Surrogate-model predictions

Calculations on the Pm3̄m ZrRu(100)/Fd3̄m PrPt₂(111) interface with ML-estimated r²SCAN+rVV10 yield a work of separation W_sep of 3.88 J/m².
With ML-estimated r²SCAN+rVV10, we obtain for the I4/mmm TiAl₃(001)/Fm3̄m NaBr(100) interface (remark: this method failed a lab check: work of separation) a work of separation W_sep of 0.43 J/m².